These calculated values have been blurred a little, so none is exact

monoclinic hafnium oxide (P2₁/c, No. 14), tin-tin pair (Sn_Hf–Sn_Hf)
functional: approximate HSE06
E_bind for Sn_Hf²⁻ + Sn_Hf⁰ ⇌ (Sn_Hf–Sn_Hf)²⁻ (isolated defects minus complex): 0.7 eV